Estimates, from a fitted model

For each compound: ML-estimated band gap [electronvolts]; ML-estimated shear modulus [GPa]; ML-estimated total thermal conductivity [W/(m K)]; ML-estimated melting point [K]
RbAg2SbSe3 (P-1) is 1.73, 9, 0.27, 797
KYSiS4 is 3.63, 16, 1.6, 1323
B12.22Zn0.78N2 is 2.38, 170, 30, 2083
InAs0.86Sb0.14 is 0.25, 27, 8.0, 1050
Sn0.73Ge0.27S is 1.28, 20, 0.9, 960
CsCo2Er3O7 is 2.44, 52, 2.1, 1969
Tl6Cu(SeO5)2 is 2.31, 13, 0.9, 857
SrGa2SiS6 is 3.64, 24, 1.0, 1287
Ge0.4Sn0.6O2 is 3.93, 110, 39, 1795
Ta2Al3Tl6Fe5O20 is 2.31, 32, 1.9, 1411
K0.92Ag0.08SmB2S6 is 2.65, 15, 1.3, 1059
EuErO3 (Pnma) is 3.77, 71, 3.8, 2450
Mn0.98Ni0.02Se is 2.99, 15, 3.8, 1588
Sb4S4H12Cl2O19 (P-1) is 4.31, 11, 1.2, 534
Ge0.06Sn0.94S is 1.14, 20, 1.1, 996
Lu2Se3 is 2.41, 29, 3.1, 2003
Cu2NCl (Pna2_1) is 2.06, 17, 2.0, 745
V5H6Br2O5 is 2.17, 34, 3.4, 1189
Cs2Ge3Mo3O16 is 3.26, 27, 2.0, 1256
CrMg2S6Ta is 1.22, 37, 1.3, 1531
Sn0.85Zr0.15O2 is 4.13, 100, 26, 2056
Sn0.02Ge0.98S (Pnma) is 1.57, 22, 1.8, 882
Li0.25Zn0.8Ge1.2Ga0.75N3 is 3.17, 90, 12, 1693
CaFeNbO5 is 2.06, 58, 3.5, 1778
NbPO4 is 3.09, 44, 3.6, 1220
Br0.15H1.85 is 9.37, 2.2, 2.5, 79.8
Rb0.94Cs0.06NbSe2O7 is 4.03, 22, 1.3, 1041
Sr8.007Ge2.043Bi7.949Se23.04S0.96 is 0.76, 20, 0.46, 1203
SnS0.95Te0.05 is 1.07, 20, 1.0, 1027
RbScGe2O6 is 5.08, 45, 3.1, 1656
ReMo3O7 is 0.71, 90, 7.5, 1694
Mg0.92Ga1.2Sc0.8O4 is 5.23, 80, 10, 2185